hexagonal Zr5Si3(10-10) with a body-centered cubic Na(100) overlayer by ML-r²SCAN+rVV10 => work function of Na minus that of Zr5Si3 -1.16 eV
NaCl-type HoAs(100) with a cubic HoTe(100) overlayer by ML-r²SCAN+rVV10 => work function of HoTe minus that of HoAs -0.71 eV
hexagonal Tb(10-10) with a NaCl-type LaBi(100) overlayer by ML-r²SCAN+rVV10 => work function of LaBi minus that of Tb 0.39 eV
monoclinic NbSb2(20-1) with a cubic NbC(100) overlayer by ML-r²SCAN+rVV10 => work function of NbC minus that of NbSb2 -1.19 eV
Pm-3m NbIr3(111) on P6/mmm TaB2(0001) by ML-r²SCAN+rVV10 => work function of NbIr3 minus that of TaB2 0.50 eV
delafossite PtCoO2(0001) with a hexagonal Co(10-10) overlayer by ML-r²SCAN+rVV10 => work function of Co minus that of PtCoO2 -0.32 eV
orthorhombic NiSi(111) with a rock-salt ThGe(100) overlayer by ML-r²SCAN+rVV10 => work function of ThGe minus that of NiSi -0.71 eV
orthorhombic TiSi(210) with a cubic ScB12(111) overlayer by ML-r²SCAN+rVV10 => work function of ScB12 minus that of TiSi 1.47 eV
α-W(100) with a TaN(11-20) [P-62m] overlayer by ML-r²SCAN+rVV10 => work function of TaN minus that of W 1.56 eV
hexagonal NiAs(10-11) with a monoclinic Nb2Se(001) overlayer, lattice match 3 by ML-r²SCAN+rVV10 => work function of Nb2Se minus that of NiAs -1.10 eV
rhombohedral As(0001) with a face-centered cubic Pb(100) overlayer by ML-r²SCAN+rVV10 => work function of Pb minus that of As -0.61 eV
orthorhombic TiGe2(001) with a body-centered cubic Na(100) overlayer, lattice match 3 by ML-r²SCAN+rVV10 => work function of Na minus that of TiGe2 -1.46 eV
orthorhombic Cr3C2(001) with a tetragonal CoSn2(110) overlayer by ML-r²SCAN+rVV10 => work function of CoSn2 minus that of Cr3C2 -0.34 eV
cubic ScAl3(100) with a cubic LaNi2(111) overlayer by ML-r²SCAN+rVV10 => work function of LaNi2 minus that of ScAl3 -1.12 eV
D03 LaMg3(100) with a cubic YZn(110) overlayer by ML-r²SCAN+rVV10 => work function of YZn minus that of LaMg3 0.47 eV
face-centered cubic Ag(100) with a tetragonal TiAlN2(001) [rock salt (100)] overlayer by ML-r²SCAN+rVV10 => work function of TiAlN2 minus that of Ag -2.67 eV